Crystal  Space group  Theory  Remark  Result
PbSnO$_{3}$/Ba$_{0.5}$Pb$_{0.5}$Zr$_{0.75}$Hf$_{0.25}$O$_{3}$ heterojunction on SrTiO$_{3}$(001)  -  an ML model of a dielectric-dependent hybrid+SOC  this method failed a lab check  electron barrier from PbSnO$_{3}$ into Ba$_{0.5}$Pb$_{0.5}$Zr$_{0.75}$Hf$_{0.25}$O$_{3}$ 0.8 eV
Bi$_{2}$Fe$_{2}$O$_{5}$  Pna2$_{1}$  ML-r²SCAN+U  -  enthalpy of formation -1.4 eV/atom